Calculated results with some random noise added

1. SiGe (F-43m), Ar migration by the interstitial mechanism, ordered zinc-blende, charge 0: approximate r2SCAN migration barrier for 3D percolation 1.53 eV
2. tetragonal zirconium silicate (I41/amd), Pt hopping between interstitial positions, zircon-type, q = 0: approximate HSE06 migration barrier height along [0 0 1] 0.67 eV
3. HfSiO4 (I41/amd), Br migration by the interstitial mechanism, zircon-type, charge +1: approximate r2SCAN migration barrier height along [0 0 1] 0.79 eV
4. tetragonal STO (I4/mcm), Al hopping between interstitial positions, tetragonal, q = +3: approximate r2SCAN migration barrier for 3D percolation 0.5 eV